Neural-network predictions for possibly hypothetical materials (not first-principles results):

ML-r2SCAN+rVV10 run on Sr₃GeCl₂ (Immm) finished: electron effective mass m* = 0.34 m0
ML-r2SCAN+rVV10 run on C14H24Ag2F4O4S4 (P-1) finished: electron effective mass m* = 4.7 m0
ML-r²SCAN run on Na₄TeO₅ (P-1) finished: electron effective mass m* = 0.48 m0
ML-r2SCAN+rVV10 run on rubidium sodium thallium chloride (RbNa₂TlCl₆) (R3) finished: electron effective mass m* = 1.51 m0
ML-r²SCAN run on strontium lead aluminum oxide (Sr₂PbAl₂O₃) (R32) finished: electron effective mass m* = 0.45 m0
ML-r²SCAN run on K₂SrTaO₄F (Cmcm) finished: electron effective mass m* = 0.64 m0
ML-r2SCAN+rVV10 run on Fr₃RbNb₄Ag₈S₁₆ (C2/c) finished: electron effective mass m* = 3.4 m0
ML-r²SCAN run on magnesium titanium selenide (Mg₃TiSe₅) (P2/c) finished: electron effective mass m* = 1.21 m0
ML-r2SCAN+rVV10 run on CeLuCrBr₃O₃ (Pm) finished: electron effective mass m* = 3.5 m0
ML-r2SCAN+rVV10 run on Ra2CaSb2 (Ibam) finished: electron effective mass m* = 0.44 m0
ML-r2SCAN+rVV10 run on cesium yttrium plutonium sulfide (Cs₂YPuS₄) (P2/m) finished: electron effective mass m* = 8.7 m0
ML-r²SCAN run on cesium manganese oxide (Cs₂MnO₃) (P6₃/mcm) finished: electron effective mass m* = 8.1 m0
ML-r2SCAN+U run on Na₃V₇Ga₄Si₆O₃₂ (P2₁2₁2₁) finished: electron effective mass m* = 14.2 m0
ML-r2SCAN+rVV10 run on potassium silver hafnium telluride (KAgHfTe₃) (P2₁/m) finished: electron effective mass m* = 0.57 m0
ML-r2SCAN+U+rVV10 run on CaMg₂H₁₈C₆N₆O₁₂ (P6₃/mmc) finished: electron effective mass m* = 2.21 m0
ML-HSE06 with spin-orbit coupling where it matters, over all directions run on SrSO₄ (strontium sulfate) (I4₁/a) finished: electron effective mass m* = 0.53 m0
ML-r2SCAN+U+rVV10 run on Rb4MnBe3Tl4Cl16 (P21/m) finished: electron effective mass m* = 2.53 m0
ML-r2SCAN+rVV10 run on C₈HNaBr₄O₂ (P2₁/c) finished: electron effective mass m* = 4.4 m0
ML-r2SCAN+rVV10 run on N₂₀H₁₀F₈O₄ (P-1) finished: electron effective mass m* = 15.0 m0
ML-r²SCAN run on AgBeF4 (I4/mcm) finished: electron effective mass m* = 15.6 m0
ML-r²SCAN run on Pr₂Pa₂Ge₃O₁₃ (P-1) finished: electron effective mass m* = 16.2 m0
ML-r2SCAN+rVV10 run on rubidium silver cadmium hydride (RbAgCdH₄) (P2₁/m) finished: electron effective mass m* = 0.63 m0
ML-r2SCAN+rVV10 run on bismuth gold bromide (BiAuBr₆) (P-1) finished: electron effective mass m* = 1.79 m0
ML-r²SCAN run on Al(SeO₃)F (P-1) finished: electron effective mass m* = 1.65 m0